crystal & symmetry & case & theory & remark & result \\
\hline
titanium & P63/mmc, hexagonal & dilute limit of Rh doping & ML-r2SCAN & - & enthalpy of solution from the pure element -0.89 eV \\
Bi7ScO12 & P-1, triclinic & F replacing O (F(O)) & ML-r2SCAN with HSE06 band edges & further charges may be stable & (0/+) charge transition level above the VBM 3.00 eV \\
tetragonal NiF2 (101) with a cubic NaBr (110) overlayer & - & - & ML-r2SCAN+rVV10 & this method failed a lab check & separation work 0.57 J m⁻² \\
rock-salt TbAs (100) on top of post-perovskite CaPtO3 (001) & - & - & ML-r2SCAN+rVV10 with HSE06 band edges & this method failed a lab check; 4f levels left out & barrier height Φ_Bn 1.32 eV \\
junction between In0.5625Al0.0625Ga0.375As and In0.3125Al0.6875As on GaP(001) & - & - & ML-HSE06 + SOC & this method failed a lab check & conduction-band edge of In0.3125Al0.6875As above that of In0.5625Al0.0625Ga0.375As 0.17 eV \\
Fr2BaCdAs2 & Cm & - & ML-r2SCAN+rVV10 & - & hole effective mass m_p* 0.75 mₑ \\
PtSn on an O-terminated diamond (001) substrate & - & - & ML-r2SCAN with HSE06 band edges & this method failed a lab check & barrier height Φ_Bn 3.05 eV \\
trigonal BaMg2As2 (0001) grown on monoclinic YTaO4 (010) & - & - & ML-r2SCAN+rVV10 with HSE06 band edges & - & valence-band edge of BaMg2As2 above that of YTaO4 4.63 eV \\
CaMn4C4 & I4/m, tetragonal & - & ML-r2SCAN & - & formation energy from the elements -0.02 eV/atom \\
Ti4Ga4Si2C9 & P-3m1, trigonal & - & ML-r2SCAN & - & incompressibility 211 GPa \\
K4Al3Ge3O12Cl & P-43n & - & ML-r2SCAN & - & static dielectric constant 5.44 \\
amorphous Hf64Y36 oxynitride with 30% N & - & - & ML-r2SCAN+rVV10 & a learned potential made the glass & density 8.11 g cm⁻³ \\